Estimated by a model fitted to DFT

Within ML-HSE06, vanadium in an interstitial position next to a vanadium dopant on a Si site in 4H-silicon carbide is found to have a binding energy (positive if they attract) (vanadium_Si(+1) + vanadium_i(+2) → vanadium_Si–vanadium_i(+3)) of 0.34 eV.
Se on As's site next to interstitial Cr in zinc-blende GaAs was studied in surrogate HSE06, where its binding energy in the neutral charge state equals 0.22 eV.
Within estimated HSE06, an In_Al substitution next to a Cu_i interstitial in zinc-blende AlAs (remark: shallow levels aren't counted) is found to have a thermodynamic charge transition level (+1/-1) from the valence band of 1.93 eV.
Se at an O site beside N at an O site in monoclinic ZrO2 was studied in ML-predicted HSE06 (remark: shallow levels aren't counted), where its transition level below conduction band (+4/+3) equals 3.88 eV.
The 1NN complex of interstitial Mn with S occupying one O site in β-Ga2O3 was studied in estimated HSE06, where its binding energy (positive if they attract) (S_O(0) + Mn_i(0) → S_O–Mn_i(0)) equals 0.01 eV.
Within ML-estimated r2SCAN, mobile interstitial Cr in charge state +1 in CdTe (zinc-blende) is found to have a long-range migration barrier of 0.38 eV.
A nearest-neighbor pair of Sn in place of one Mo atom and substitutional Cl on the S sublattice in bulk 2H-MoS2 was studied in ML-estimated HSE06, where its binding energy for Cl_S(+1) + Sn_Mo(-1) → Cl_S–Sn_Mo(0) equals 0.85 eV.
The 1NN complex of W on the In sublattice with a single Hf atom replacing Ga in crystalline InGaZnO4, with Ga and Zn ordered in rows was studied in ML-HSE06 (remark: shallow levels aren't counted), where its position of the +3/+2 level above the VBM equals 2.32 eV.